Estimated by a model fitted to DFT

Task: estimate the ML-predicted r2SCAN+rVV10 result for molybdenum dioxide (010) (tugarinovite type) with an iridium(001) overlayer (remark: this method has passed no lab check, and failed one on pairs that react).
Answer: work of separation (WoS) 2.39 J m⁻²

Task: estimate the ML-predicted r2SCAN+rVV10 result for fcc rhodium(110)/cubic sodium fluoride (100) (remark: this method failed a lab check: work of separation).
Answer: work of interfacial separation 0.47 J m⁻²